Estimates for ideal, clean interfaces

Fm-3m Rb2Se(110) on Cmc21 BaMgF4(010) | ML-predicted r2SCAN+rVV10 | ideal work of separation (W_sep): 0.59 J/m^2
copper germanide (100) (Pmmn) grown on HoMg (100) (Pm-3m) | ML-predicted r2SCAN+rVV10 | ideal work of separation (W_sep): 2.55 J/m^2
tantalum diboride (10-11) (P6/mmm) grown on ScNiBi (110) (F-43m) | ML-predicted r2SCAN+rVV10 (remark: this method failed a lab check: work of separation) | ideal work of separation (W_sep): 2.28 J/m^2
Zr₅Al₃C (10-10) (P6₃/mcm) grown on MgAu (110) (Pm-3m) | ML-predicted r2SCAN+rVV10 | ideal work of separation (W_sep): 2.67 J/m^2
Fm-3m Pt(111) on Pm-3m Ca3SnO(100) | ML-predicted r2SCAN+rVV10 (remark: this method failed a lab check: work of separation) | ideal work of separation (W_sep): 1.81 J/m^2
lutetium (10-11) (P6₃/mmc) grown on Co₂Al₉ (101) (P2₁/c) | ML-predicted r2SCAN+rVV10 | ideal work of separation (W_sep): 3.5 J/m^2
FeCo (110) (Pm-3m) grown on CuPN₂ (110) (I-42d) | ML-predicted r2SCAN+rVV10 (remark: this method failed a lab check: work of separation) | ideal work of separation (W_sep): 2.68 J/m^2
cobalt aluminide (110) coating on N-terminated ε-TaN-structured tantalum nitride (11−21) | ML-predicted r2SCAN+rVV10 (remark: this method has passed no lab check, and failed one on pairs that react) | separation work: 3.04 J/m^2
V₆C₅ (0001) (P3₁12) grown on calcium iodide (0001) (P-3m1) | ML-predicted r2SCAN+rVV10 (remark: this method failed a lab check: work of separation) | ideal work of separation (W_sep): 0.26 J/m^2
trivanadium silicide (100) (Pm-3n) grown on titanium disilicide (010) (Cmcm) | ML-predicted r2SCAN+rVV10 | ideal work of separation (W_sep): 3.84 J/m^2
scandium fluoride (110) (Pm-3m) grown on silver selenate (011) (Fddd) | ML-predicted r2SCAN+rVV10 | ideal work of separation (W_sep): 0.87 J/m^2
rhodium trifluoride (01-12) (R-3c) grown on lithium antimonide (111) (Fm-3m) | ML-predicted r2SCAN+rVV10 | ideal work of separation (W_sep): 2.18 J/m^2